Surrogate-model predictions (not simulated directly)

We ran ML-r²SCAN on the (001) face of HfYGe in I4/mmm, no. 139 and found that its work function is 2.7 eV.

We ran ML-r²SCAN on the (130) face of InRhMg3 in Cmcm, no. 63 and found that its work function is 3.8 eV.

When the (001) face of Al5Ag2Sc in Pmma, no. 51 is calculated with ML-r²SCAN, the work function is 4.3 eV.

When the (11-23) face of Fe2GePd3 in R-3m, no. 166 is calculated with ML-r²SCAN, the work function is 4.6 eV.